Machine-learning estimates, not calculations

We ran surrogate r2SCAN+rVV10 on tetragonal Zr$_5$Te$_4$(100) on an orthorhombic zirconium monosilicide (010) substrate and found that its interface separation energy is 1.06 J/m².
We ran surrogate r2SCAN+rVV10 on Pbcn Rh2O3(001) on Fm-3m RbI(110) and found that its interface separation energy is 1.02 J/m².
When I4/mmm WSi2(001) on P-3m1 Pr2O2Se(01-11) is calculated with surrogate r2SCAN+rVV10 (remark: this method failed a lab check: work of separation), the interface separation energy is 1.45 J/m².
We ran surrogate r2SCAN+rVV10 on hexagonal NbAu$_2$(10$\bar{1}$1) on a trirutile zinc antimonate (100) substrate (remark: this method failed a lab check: work of separation) and found that its interface separation energy is 2.37 J/m².